Neural-network predictions for known or invented materials (not first-principles results):

amorphous In58Si21Hf15Ge6 oxide by ML-r2SCAN (remark: a learned potential made the glass) -> dielectric constant κ (static) 13
Li3Mg2Bi in R-3m, (01-15) surface by ML-r2SCAN+rVV10 -> work function Φ 3.4 eV
amorphous P2O5–ZnO–SnO2 (25.8 mol% P2O5, 44 mol% ZnO, 30.2 mol% SnO2) by ML-r2SCAN (remark: a learned potential made the glass) -> dielectric constant κ (static) 9
Ti3Ru/SiO2 interface by ML-r2SCAN (remark: a learned potential made the glass) -> unrelaxed work of separation 3.0 J/m2